{"formula": "K₂SrCeS₄", "sg": "P2/m, monoclinic", "xc": "ML-r²SCAN+rVV10", "predicted electronic band gap [eV]": 1.2}
{"formula": "CuGaGeSiAsP₃(11̄0) slab", "sg": "P1, triclinic", "xc": "ML-r2SCAN", "surface energy σ [J/m^2]": 0.9}
{"formula": "LaCo₂F₇(100) slab", "sg": "Cm, monoclinic", "xc": "ML-r²SCAN+U", "surface energy σ [J/m^2]": 0.5}
{"formula": "Cs₂ZrIn₂Te₃Se₃", "sg": "Cm, monoclinic", "xc": "ML-r²SCAN+rVV10", "hole effective mass [mₑ]": 0.7}
{"formula": "film of Os(0001) on MoSi₂(101)", "xc": "ML-r²SCAN+rVV10", "remark": "this method failed a lab check", "interfacial work of separation [J/m^2]": 4.7}
{"formula": "Cu₂Al₂Te₃S", "sg": "C2, monoclinic", "case": "copper vacancy", "xc": "ML-DD-RSH-CAM", "remark": "further charges may be stable", "(0/-) defect level above the top of the valence band [eV]": 0.0}
{"formula": "Ca3Al2Si3O12", "sg": "Ia-3d", "case": "N on O's site", "xc": "ML-HSE06", "remark": "further charges may be stable", "(0/-) defect level above the top of the valence band [eV]": 3.2}
{"formula": "InN(0001)A [P6₃mc] covered by ThN(111) [Fm3̄m]", "xc": "ML-r²SCAN+rVV10 with HSE06 band edges", "remark": "this method failed a lab check", "electron injection barrier [eV]": -0.6}
{"formula": "GaAs₁₋ₓPₓ (x = 0.0625)/In₀.₅Al₀.₁₂₅Ga₀.₃₇₅P heterojunction, strained to Ge (110)", "xc": "ML-HSE06 with spin–orbit coupling", "remark": "this method failed a lab check", "band offset VBM(GaAs₀.₉₃₇₅P₀.₀₆₂₅) − VBM(In₀.₅Al₀.₁₂₅Ga₀.₃₇₅P) [eV]": 0.5}
{"formula": "Sr5Ge2N6", "sg": "C2/c", "case": "interstitial Ge", "xc": "ML-DD-RSH-CAM", "remark": "further charges may be stable", "(0/-) defect level above the top of the valence band [eV]": 2.5}
{"formula": "Zr₅₀Mg₃₅Ta₁₅ metallic glass", "xc": "ML-r2SCAN", "remark": "a learned potential made the glass", "ρ [g/cm^3]": 6.1}
{"formula": "KAsP₂O₇", "sg": "P2₁/c, monoclinic", "xc": "ML-HSE06, on the structure from r²SCAN", "optical dielectric constant ε∞ calculated with HSE06": 2.5}
{"formula": "CaHgIr₂F₁₀", "sg": "C2/c, monoclinic", "xc": "ML-r2SCAN", "remark": "without LO-TO splitting", "highest-frequency Γ mode without LO–TO splitting [cm^-1]": 598}
{"formula": "P21/m ZrSe3(001) on Fd-3m Ge(110), fit 2", "xc": "ML-r²SCAN+rVV10 with HSE06 band edges", "band offset VBM(ZrSe₃) − VBM(Ge) [eV]": -0.6}
{"formula": "Sm₂NiTlAl₄", "sg": "Amm2, orthorhombic", "xc": "ML-r2SCAN", "bulk modulus K [GPa]": 82}
{"formula": "C17H16O4S2", "sg": "C2/c", "case": "(100) surface", "xc": "an ML model of the study of adsorption in HSE06 (starting from r²SCAN's structures)", "adsorption energy E_ads of CO calculated with the HSE06 hybrid functional [eV]": -0.1}